{"formula": "Re in the W matrix (T = 750 K)", "xc": "ML-r2SCAN", "grain boundary segregation free energy [eV]": -0.54}
{"formula": "C16H19N2Sb", "sg": "P-1", "xc": "ML-r2SCAN+rVV10", "electron effective mass m* [m0]": 4.6}